Estimates, from a fitted model

# ML-estimated band gap [eV]; ML-estimated compression modulus [gigapascals]; ML-estimated thermal conductivity [W/(m K)]
Hg3AsSe0.8ClS3.2, 2.3 32 0.401
Ba3S4 (I-43d), 2.5 41 1.03
Sn0.9Cu0.1S2, 1.5 36 2.19
BaZnSeO, 3.3 58 2.01
cobalt thiogallate (CoGa2S4) (I-4), 2.4 49 4.71
Li2PdCl6 (Fm-3m), 1.7 23 1.75
Cs2La2Sb2S9, 2.4 22 0.74
Tb4Se3S4, 1.5 70 2.04
K0.95Na0.05F, 10.4 32 4.06
RbTb2Ag3S5, 2.3 55 0.73
NaAlSi1.09Ge0.91O6 (C2/c), 6.7 130 4.97
CeCdSb0.1As0.9O, 1.0 78 2.21
magnesium metaphosphate (MgP2O6), 8.5 76 5.5
PrAl4Ga2SbAs6, 1.1 68 2.53
Pr4H3S3N, 2.0 76 1.83
Sr2Ca2P2O, 1.8 61 1.69
Sr2Ti0.98Zr0.02Se2S2, 0.74 57 0.72
Rb2Pt0.9Pd0.1I6 (Fm-3m), 1.2 15 0.57
Sr2Mg2Se2O5F10, 5.2 40 1.36
V0.94W0.06S, 0.13 120 5.6
CaFeSeS, 1.3 53 2.21
Al0.31B0.69N, 6.0 270 38.0
GaSnAsS, 1.0 43 4.18
MgCdGeSe4 (Ama2), 2.3 38 1.08
ZnHg3S1.8O0.2Cl4, 2.6 27 0.408
Cu1.8S0.98O0.02, 2.2 80 1.51
Cs2NiH12S2O14, 4.9 22 1.09
Te0.85Se0.15, 0.52 20 1.29
CaTi2(AsSe5)2, 0.9 32 0.91
TlMgSb, 0.26 29 1.66
Ni0.93Fe0.07O, 3.7 190 15.1
Ag2SiTe3 (Cc), 0.8 38 0.396